{"formula": "AuMo4V5", "sg": "#123", "case": "one molybdenum and one gold atom with their lattice sites swapped, charge: 0", "xc": "ML-r2SCAN", "energy to exchange two nearby atoms [eV]": 0.46}
{"formula": "AuYSb2", "sg": "#129", "case": "one gold and one antimony atom with their lattice sites swapped, charge: 0", "xc": "ML-r2SCAN", "energy to exchange two nearby atoms [eV]": 1.78}
{"formula": "Li2SnS2", "sg": "P-3m1", "case": "Li and Sn on each other's sites, charge: 0", "xc": "ML-r2SCAN", "energy to exchange two nearby atoms [eV]": 0.48}
{"formula": "CrScAu2S4", "sg": "#15", "case": "one scandium and one gold atom with their lattice sites swapped, charge: 0", "xc": "ML-r²SCAN+rVV10", "energy to exchange two nearby atoms [eV]": 2.35}
{"formula": "Bi3Zn5", "sg": "#193", "case": "one bismuth and one zinc atom with their lattice sites swapped, charge: 0", "xc": "ML-r²SCAN+rVV10", "energy to exchange two nearby atoms [eV]": 0.89}
{"formula": "MoNiS4", "sg": "#109", "case": "one molybdenum and one nickel atom with their lattice sites swapped, charge: 0", "xc": "ML-r2SCAN", "energy to exchange two nearby atoms [eV]": 2.37}
{"formula": "InAuMg", "sg": "#62", "case": "one indium and one gold atom with their lattice sites swapped, charge: 0", "xc": "ML-r2SCAN", "energy to exchange two nearby atoms [eV]": 0.94}
{"formula": "GaBe2NiTe4", "sg": "#121", "case": "one beryllium and one nickel atom with their lattice sites swapped, charge: 0", "xc": "ML-r²SCAN+rVV10", "energy to exchange two nearby atoms [eV]": 0.01}
{"formula": "ZrTeSe", "sg": "P63mc", "case": "Zr and Se on each other's sites, charge: 0", "xc": "ML-r2SCAN", "energy to exchange two nearby atoms [eV]": 6.59}
{"formula": "Rh5Bi4Ho3", "sg": "#156", "case": "one bismuth and one rhodium atom with their lattice sites swapped, charge: 0", "xc": "ML-r2SCAN", "energy to exchange two nearby atoms [eV]": 2.39}
{"formula": "NbCrYO7", "sg": "#13", "case": "one chromium and one niobium atom with their lattice sites swapped, charge: 0", "xc": "ML-r2SCAN", "energy to exchange two nearby atoms [eV]": 1.39}
{"formula": "Pt4Cu3Al22Ca9", "sg": "#225", "case": "one calcium and one copper atom with their lattice sites swapped, charge: 0", "xc": "ML-r2SCAN", "energy to exchange two nearby atoms [eV]": 2.72}
{"formula": "Ga7Ta6", "sg": "#166", "case": "one tantalum and one gallium atom with their lattice sites swapped, charge: 0", "xc": "ML-r2SCAN", "energy to exchange two nearby atoms [eV]": 1.64}
{"formula": "Se3Pt", "sg": "#223", "case": "one platinum and one selenium atom with their lattice sites swapped, charge: 0", "xc": "ML-r2SCAN", "energy to exchange two nearby atoms [eV]": 2.15}
{"formula": "chalcopyrite SnBeP2", "case": "one tin and one beryllium atom with their lattice sites swapped, charge: 0", "xc": "ML-r2SCAN", "energy to exchange two nearby atoms [eV]": 1.37}
{"formula": "SbAs3Se6", "sg": "#11", "case": "one arsenic and one antimony atom with their lattice sites swapped, charge: 0", "xc": "ML-r²SCAN+rVV10", "energy to exchange two nearby atoms [eV]": 0.00}